Surrogate-model predictions

{"formula": "bcc Li(110)/cubic PbSe(100)", "xc": "ML-r2SCAN+rVV10", "remark": "this method failed a lab check: work of separation", "work of separation [J/m²]": 1.2}
{"formula": "I4/mmm TiH2(101) on P63/mcm Hf5Ge3(10-10)", "xc": "ML-r2SCAN+rVV10", "work of separation [J/m²]": 3}
{"formula": "TiAl(101) on BaF2(111) (fluorite structure)", "xc": "ML-r2SCAN+rVV10", "remark": "this method failed a lab check: a work of adhesion's change between two substrates", "work of separation [J/m²]": 0.7}
{"formula": "Pm-3m TbHg(110) on Pnma Sr2Sn(100)", "xc": "ML-r2SCAN+rVV10", "remark": "this method failed a lab check: work of separation", "work of separation [J/m²]": 1.3}
{"formula": "cubic TmAu(111)/CsCl-type LiTl(111)", "xc": "ML-r2SCAN+rVV10", "work of separation [J/m²]": 2.1}
{"formula": "Heusler Co₂MnGe(110)/cubic HfRu(110)", "xc": "ML-r2SCAN+rVV10", "work of separation [J/m²]": 4.3}
{"formula": "Fm-3m LaSe(100) on Fm-3m PbTe(100)", "xc": "ML-r2SCAN+rVV10", "remark": "this method failed a lab check: work of separation", "work of separation [J/m²]": 0.9}
{"formula": "rhombohedral KYS₂(101̄4)/ilmenite-type CaSnO₃(101̄4)", "xc": "ML-r2SCAN+rVV10", "work of separation [J/m²]": 1}
{"formula": "cubic MgPd(100)/orthorhombic FeAl₃Si₂(100)", "xc": "ML-r2SCAN+rVV10", "work of separation [J/m²]": 3.5}
{"formula": "fcc Pt(111)/hexagonal ZnO(101̄0)", "xc": "ML-r2SCAN+rVV10", "remark": "this method failed a lab check: work of separation", "work of separation [J/m²]": 1.8}
{"formula": "P-6m2 NbN(10-10) on Fmmm Rb2P3(111)", "xc": "ML-r2SCAN+rVV10", "remark": "this method failed a lab check: work of separation", "work of separation [J/m²]": 0.8}
{"formula": "tetragonal CuInSe₂(101)/cubic Ge(100)", "xc": "ML-r2SCAN+rVV10", "work of separation [J/m²]": 1}